a-SnZnSiO$_x$ (Sn:Zn:Si = 73:20:7) | ML-r²SCAN+rVV10 (remark: a learned potential made the glass) | ΔE$_f$ -1.80 eV/atom
At$_4$CsHgRb$_2$ [R$\bar{3}$m], (01$\bar{1}$8) facet | ML-r²SCAN+rVV10 | ionisation energy 4.82 eV
NRhZr$_2$ [Fd$\bar{3}$m], (100) facet | ML-r2SCAN meta-GGA | E$_{surf}$ 1.80 J m⁻²
Al$_2$Mn$_5$Nb$_8$Ru$_5$ [P4/mmm] | ML-r2SCAN meta-GGA | formation energy -0.29 eV/atom
Co3NiAs4 [Pm] | ML-r²SCAN, quasi-harmonic to first order | α$_V$/3 at 300 K (r2SCAN) 11.8 10⁻⁶/K
Si/Hg$_{0.5}$Zn$_{0.5}$S$_{0.3125}$Se$_{0.6875}$, (001) orientation, at the in-plane lattice constant of Si | ML-HSE06 + spin-orbit coupling (remark: this method failed a lab check) | barrier height for holes going from Si to Hg$_{0.5}$Zn$_{0.5}$S$_{0.3125}$Se$_{0.6875}$ 0.03 eV
Cr$_2$F$_8$Mn [I$\bar{4}$2m] | ML-r²SCAN+U | formation energy -3.00 eV/atom
two-layer MgC$_4$H$_2$O$_4$(H$_2$O)$_2$ | ML-r²SCAN+rVV10 (remark: this method failed a lab check) | energy per unit area required to separate the layers 0.573 J m⁻²
InAlAs$_2$ covered by Er$_{0.6}$Al$_{0.4}$O$_{1.5}$ | ML-r²SCAN with hybrid band edges (remark: a learned potential made the glass; this method failed a lab check; 4f levels left out) | conduction-band offset ΔE$_c$ (Er$_{0.6}$Al$_{0.4}$O$_{1.5}$ relative to InAlAs$_2$) 1.87 eV
Ga$_3$Ni$_5$Si$_2$ [Cmcm] | ML-r2SCAN meta-GGA | estimated bandgap 0.00 eV
La$_4$P$_5$Y [I4/m] | ML-r²SCAN+rVV10 | plasma frequency 0.48 eV
ScPt/InP (100) Schottky contact | ML-r²SCAN with HSE06 band edges (remark: this method failed a lab check) | electron injection barrier 0.16 eV
BaF$_4$Li$_2$ [Cmcm] | ML-r2SCAN meta-GGA | static dielectric constant κ 11.3
Zr$_3$In/Ga$_2$AsP (001) Schottky contact | ML-r2SCAN meta-GGA | specific interfacial energy -0.61 J m⁻²
NdMg2 [Imma] | ML-r2SCAN meta-GGA | K$_0$ 38.4 GPa
BBaRh [P4/nmm] | ML-r²SCAN+rVV10 | formation energy -0.47 eV/atom
F$_4$Pd [Cmce] | ML-r²SCAN+rVV10 | hole effective mass m$_p$* 4.3 m_e
TaRu (110) (P4/mmm) deposited on GaN (0001)A (P6$_3$mc) | ML-r²SCAN+rVV10 (remark: this method failed a lab check) | work per unit area to separate the interface into two free surfaces 4.16 J m⁻²
GaAs$_{1-x}$Sb$_x$ (x = 0.8125)/Cd$_{0.5}$Mg$_{0.5}$S$_{0.4375}$Se$_{0.5625}$, (110) orientation, at the in-plane lattice constant of GaAs | ML-HSE06 + spin-orbit coupling (remark: this method failed a lab check) | barrier height for electrons going from GaAs$_{0.1875}$Sb$_{0.8125}$ to Cd$_{0.5}$Mg$_{0.5}$S$_{0.4375}$Se$_{0.5625}$ -0.08 eV
Ni9SnSi2 [P4/mmm] | ML-r2SCAN meta-GGA | rigidity modulus 104 GPa
Ca$_2$NiP$_3$Zn$_2$ [P6$_3$/mmc] | ML-r2SCAN meta-GGA | resistivity ρ at 300 K 39.5 μΩ cm
LaOPRh [P4/nmm], (102) facet | an ML model of the study of adsorption in HSE06 (starting from r²SCAN+rVV10's structures) | CO adsorption energy (HSE06) -1.01 eV
Au$_2$BiP$_4$S$_{12}$Sb [R3], 300 K | ML-r²SCAN+rVV10 | lattice contribution to thermal conductivity in the isotopically pure limit 0.57 W/(m·K)
O$_6$PbRuTe [P312], (0001) facet | ML-RPBE | RPBE adsorption energy of O 2.96 eV